Estimates, from a fitted model

ML-estimated total thermal conductivity [W/(m K)]
aluminum indium antimonide Al0.86In0.14Sb is 10.8
As0.1Bi0.9SiSe3 is 0.92
AgZn2InS4 is 2.19
ruthenium iridium selenide Ru0.82Ir0.18Se2 is 5.9
ZnAg2GeSe4 is 0.59
Ba2Nd0.15Y0.85OsO6 is 2.87
Mn3Sb2Te6 is 1.20
SnHgSe3 [Pnma] is 0.71
HAg is 3.47
ScCl3O9 is 2.31
GdSbHf is 9.4
KF0.95H0.05 is 4.18
AgCeGeSe4 is 0.82
BaIn2GeSe6 is 0.54
calcium magnesium fluoride Ca0.83Mg0.17F2 is 4.26
SiSb2Cd is 4.68